I41/a ZrGeO4(001) on R-3c AlF3(10-14) by ML-r²SCAN+rVV10 with HSE06 band edges -> valence-band edge of ZrGeO₄ above that of AlF₃ 2.56 eV
P-62m SrAs(10-10) on P-1 Mg2V2O7(001) by ML-r²SCAN+rVV10 with HSE06 band edges -> valence-band edge of SrAs above that of Mg₂V₂O₇ 3.66 eV
Pnnm OsP2(010) on I-42d MgSiAs2(101), fit 2 by ML-r²SCAN+rVV10 with HSE06 band edges -> valence-band edge of OsP₂ above that of MgSiAs₂ -0.42 eV
F4̄3m CdS(110) on P4/nmm BiOI(001) by ML-r²SCAN+rVV10 with HSE06 band edges -> valence-band edge of CdS above that of BiOI 0.58 eV
Fm3̄m SrF₂(111) on R3̄m CuRhO₂(011̄2) by ML-r²SCAN+rVV10 with HSE06 band edges -> valence-band edge of SrF₂ above that of CuRhO₂ -4.33 eV
P6₃mc CdSe(101̄0) on Ia3̄ La₂O₃(110) by ML-r²SCAN+rVV10 with HSE06 band edges -> valence-band edge of CdSe above that of La₂O₃ 0.95 eV
Pnnm FeSe2(101) on Fddd Sc2Se3(001) by ML-r²SCAN+rVV10 with HSE06 band edges -> valence-band edge of FeSe₂ above that of Sc₂Se₃ 0.09 eV
Cmcm BaZnOS(010) on C2/c Y₂SiO₅(101̄) by ML-r²SCAN+rVV10 with HSE06 band edges -> valence-band edge of BaZnOS above that of Y₂SiO₅ 1.69 eV
I4̄2d CuAlS₂(110) on P2₁2₁2₁ ZnO₂H₂(001) by ML-r²SCAN+rVV10 with HSE06 band edges -> valence-band edge of CuAlS₂ above that of ZnO₂H₂ 2.49 eV
I4/mmm Ba₂PbO₄(110) on Fm3̄m ThO₂(110) by ML-r²SCAN+rVV10 with HSE06 band edges -> valence-band edge of Ba₂PbO₄ above that of ThO₂ 0.11 eV
R-3m Sb2Te3(0001) on P63/mmc MoS2(0001), fit 2 by ML-r²SCAN+rVV10 with HSE06 band edges -> valence-band edge of Sb₂Te₃ above that of MoS₂ 0.80 eV
R3̄c LaAlO₃(112̄0) on F4̄3m GaSb(110) by ML-r²SCAN+rVV10 with HSE06 band edges -> valence-band edge of LaAlO₃ above that of GaSb -3.79 eV
R-3m SrCN2(01-12) on P-4m2 InGaP2(112) [zincblende (110)] by ML-r²SCAN+rVV10 with HSE06 band edges -> valence-band edge of SrCN₂ above that of InGaP₂ -1.91 eV
P4̄2₁m BaS₃(001) on P3₂21 SiO₂(101̄0) by ML-r²SCAN+rVV10 with HSE06 band edges -> valence-band edge of BaS₃ above that of SiO₂ 3.59 eV
P3̄m1 CaMg₂As₂(0001) on P4mm BaTiO₃(100) by ML-r²SCAN+rVV10 with HSE06 band edges -> valence-band edge of CaMg₂As₂ above that of BaTiO₃ 3.07 eV
Pnnm OsAs₂(010) on Fm3̄m NaH(100) by ML-r²SCAN+rVV10 with HSE06 band edges -> valence-band edge of OsAs₂ above that of NaH 0.43 eV